Approximate values from a learned model for known or invented materials:

Calculations on Sr2Al3O6F (P-1) (at 300 kelvin) with ML-r2SCAN yield a κph ∥ c of 2.42 W/(m·K).
Calculations on barium samarium gallium sulfide (Ba2SmGaS5) (R3m) with ML-r2SCAN+rVV10 and r2SCAN yield an elastic tensor component C44 of 21.2 GPa.
Calculations on intermetallic Ti3WIr2 (Cmmm) with ML-r2SCAN yield an average sound velocity of 3.20 km s⁻¹.
Calculations on intermetallic LaTiAu6 (Pmm2) with ML-r2SCAN yield a shear wave velocity of 1.46 km s⁻¹.